Within ML-r2SCAN+U, monoclinic CaCTa2O6 (P2, #3) is found to have an electron effective mass m* of 2.2 m_0.

Within ML-r²SCAN, crystalline NbTiN2/Al2O3, with 4.5 O/nm² at the interface (remark: a learned potential made the glass) is found to have an unrelaxed work of separation of 3.8 J/m².

orthorhombic AlIn5Sr6 (Cmmm, #65) was studied in ML-r²SCAN, where its bulk modulus B0 equals 30 GPa.

Within ML-PBEsol, a (0001)-oriented rhombohedral InTi5SiC3 surface (R3m, #160) is found to have a surface formation energy of 2.0 J/m².